Estimates, from a fitted model

# ML-estimated fundamental band gap [electron volts]; ML-estimated thermal conductivity [W/(m K)]; ML-estimated volume per atom [Å^3]; ML-estimated volume modulus [GPa]
Y2ZnTiS6 is 1.1, 1.14, 20.9, 73
LiSrGaF$_6$ is 9.5, 2.59, 13.20, 56
KNb3CaO9 is 3.6, 1.50, 14.05, 85
Mg$_2$Si$_3$Pb$_2$S$_{10}$ is 2.6, 1.07, 22.2, 41.7
In$_{0.9}$Al$_{0.1}$PS$_4$ is 3.3, 1.78, 24.1, 23.9
Rb2Zn2Se3 is 3.0, 1.02, 28.8, 28.2
Cu$_2$GeSe$_{2.42}$S$_{0.58}$ is 1.1, 1.24, 20.9, 69
Zn$_2$SnSe$_4$ is 1.8, 2.41, 25.4, 37.9
TbLaSe$_{2.99}$S$_{0.01}$ is 1.5, 1.08, 26.5, 69
Ge$_{0.57}$TePb$_{0.43}$ is 0.47, 0.75, 30.3, 32.8
Ba$_3$Eu$_2$TeO$_9$ is 3.5, 2.73, 15.64, 118
Te$_3$Mo$_2$Se$_4$Cl$_8$O$_2$ is 1.7, 0.71, 26.4, 15.5
BaMnSF (P4/nmm, tetragonal) is 2.1, 3.14, 20.7, 56
ZnS$_{0.9}$Se$_{0.1}$ is 3.4, 7.9, 20.0, 76
Li5Nb3Dy3FeO16 is 2.5, 2.09, 11.19, 135
Cu0.25Sr0.75Ta2N4 is 1.4, 3.76, 12.71, 191
Y2CuTe4 is 0.55, 1.37, 29.7, 46.6
SnBr$_{1.95}$I$_{0.05}$ is 3.3, 0.65, 31.1, 19.5
SrGa$_2$HfSe$_6$ is 2.0, 0.67, 25.9, 38.2
KNi0.96Cr0.04F3 is 4.8, 4.95, 13.04, 81
Y(CuS)$_3$ is 1.7, 1.33, 17.66, 78
Ag$_{0.98}$Na$_{0.02}$Cl is 3.3, 0.76, 21.6, 42.8
CaP$_{3.92}$As$_{0.08}$H$_2$O$_{12}$ is 7.4, 1.91, 11.87, 44.9
EuHfO3 is 2.3, 4.44, 13.72, 159